Machine-learning estimates, not calculations

Crystal  Method  Remark  Ideal work of separation [J/m²]
Pm3̄m scandium fluoride (110)/F4̄3m beryllium sulfide (110) interface  ML-estimated r2SCAN+rVV10  -  0.78
lanthanum scandate (010)–cadmium(0001) interface  ML-estimated r2SCAN+rVV10  this method failed a lab check: a work of adhesion's change between two substrates  1.11
magnesium silicon nitride (100)–zinc(0001) interface  ML-estimated r2SCAN+rVV10  this method failed its lab check  1.4
P6₃mc zinc sulfide (101̄0)/Fm3̄m manganese(II) oxide (100) interface  ML-estimated r2SCAN+rVV10  -  0.69
Cmcm scandium monosilicide (111)/P4/mmm CoPt(001) interface  ML-estimated r2SCAN+rVV10  -  4.38
Pm3̄m ScRh₃(100)/I4̄2m Cu₂HgSiTe₄(001) interface  ML-estimated r2SCAN+rVV10  this method failed a lab check: work of separation  2.32
P6₃/mmc SrIn₂P₂(0001)/Fm3̄m argon(110) interface  ML-estimated r2SCAN+rVV10  -  0.14
Im3̄m molybdenum(100)/Fm3̄m potassium chloride (100) interface  ML-estimated r2SCAN+rVV10  this method failed a lab check: work of separation  0.46
brookite-type titanium dioxide (001)–gold(001) interface  ML-estimated r2SCAN+rVV10  this method failed a lab check: a work of adhesion's change between two substrates  0.65
I4/mcm pentamolybdenum trisilicide (100)/I4/mmm Ba₂HfS₄(001) interface  ML-estimated r2SCAN+rVV10  this method failed a lab check: work of separation  1.49
Fm-3m Cu(100) on P63/mmc Re(10-11)  ML-estimated r2SCAN+rVV10  -  4.28
Pbcn rhodium(III) oxide (100)/I4₁/amd titanium dioxide (112) interface  ML-estimated r2SCAN+rVV10  -  1.87